Task: estimate the ML-HSE06, on the structure from r2SCAN+rVV10 result for Sn3Br4Cl2 (space group P6_322, #182).
Answer: electronic contribution to the relative permittivity at the HSE06 level 4.9

Q: What does ML-r2SCAN give for a (10-17) slab of YSn4N5 (space group R-3m, #166)?
A: The surface energy γ is 0.6 J m-2.